Machine-learning estimates, not calculations

- cubic LaRh2 (111) grown on cubic YMg (111): ML-r2SCAN+rVV10 W_sep 3.33 J/m2
- Cmcm NbB(001) on P63/mmc Sc2O2S(0001): ML-r2SCAN+rVV10 (remark: this method failed a lab check: work of separation) W_sep 1.82 J/m2
- rhombohedral PtCoO2 (0001) grown on tetragonal SmSF (001): ML-r2SCAN+rVV10 (remark: this method failed a lab check: work of separation) W_sep 2.68 J/m2
- orthorhombic NbB (001) grown on cubic YNiBi (110): ML-r2SCAN+rVV10 (remark: this method failed a lab check: work of separation) W_sep 2.68 J/m2
- hexagonal NbSe2 (0001) grown on rhombohedral NiS (02-21): ML-r2SCAN+rVV10 W_sep 0.55 J/m2
- cubic PdSb2 (111) grown on cubic Rh (111): ML-r2SCAN+rVV10 W_sep 2.87 J/m2
- cubic TbZn (100) grown on monoclinic ScNbO4 (010): ML-r2SCAN+rVV10 (remark: this method failed a lab check: work of separation) W_sep 2.34 J/m2
- hexagonal Co (10-10) grown on orthorhombic ZnSb (100): ML-r2SCAN+rVV10 (remark: this method failed a lab check: work of separation) W_sep 2.18 J/m2